Wherever a method is named below, the value is a machine-learned estimate of what it would give, not a calculation or measurement. Some random noise has been added.

ML-HSE06 predicts the association energy (energy released on pairing, with all species neutral) for substitutional Re on the Ge site and one B atom in an interstitial position side by side in Ge to be about 2.4 eV.
In ML-HSE06, the pairing energy (isolated neutral defects minus neutral pair, positive if bound) associated with Ti on the Mo sublattice adjacent to substitutional Hf on the Mo site in monolayer MoSe2 is about 0.7 eV.
If you need the neutral-state binding energy for the W_Ge substitutional defect with the Mg-on-Si substitution as its nearest neighbour in SiGe, ordered as zinc blende (the real alloy is random), ML-HSE06 gives 0.9 eV.
Checked the ML-HSE06 neutral binding energy (referenced to the two isolated neutral defects, positive if pairing is favoured) for substitutional Ga on the B site with La occupying one B site as its nearest neighbour in bulk hexagonal BN and got about 1.00 eV.
The binding energy for the 1NN complex of Zr on the Ce sublattice with Ba on the Ce sublattice in CeO2 (remark: all defects neutral), according to ML-HSE06, is about 2.9 eV.
For reference, the ML-HSE06 neutral-state binding energy for a single Na interstitial next to substitutional B on the Ge site in Ge (Fd-3m) is 0.9 eV.
